Estimated by a model fitted to DFT

- monoclinic HfO2, strontium-iodine pair (Sr_Hf–I_O): ML-predicted HSE06 hybrid DFT (remark: shallow levels aren't counted) transition level below conduction band (+3/+1) 4.49 eV
- zircon-type HfSiO4, vacancy-tantalum pair (V_Si–Ta_Si): estimated HSE06 hybrid DFT (remark: shallow levels aren't counted) transition level below conduction band (-3/-4) 0.51 eV